Au₂Sr₆P [Pnnm, no. 58] was studied in ML-r2SCAN, where its shear modulus equals 10.3 GPa.
Within ML-r2SCAN, Al₇Sc₂NaC₇ [P6̄m2, no. 187] is found to have a shear modulus of 99 GPa.
Within ML-r2SCAN, V₃Mo₂Si [R3̄m, no. 166] is found to have a shear modulus of 116 GPa.
Within ML-r2SCAN, NaEuSi₃Sn₃Ge₇ [Cmc2₁, no. 36] is found to have a shear modulus of 35.6 GPa.